According to ML-r2SCAN meta-GGA, NaTl3(SeO3)2 [P-3m1] has an electron effective mass of 0.82 mₑ.